The ML-estimated lattice parameter c of hexagonal intermetallic PrCuPd (P6̄2m, hexagonal) (room temperature) is 4.64 ångströms.